Properties predicted by machine learning for possibly hypothetical materials (not calculations).

[ML-r²SCAN+rVV10] tetragonal In3Au4MgCa2 (No. 115): predicted band-gap energy = 0.00 eV
[ML-r²SCAN] orthorhombic Rh3Mg2As3 (No. 71): predicted band-gap energy = 0.00 eV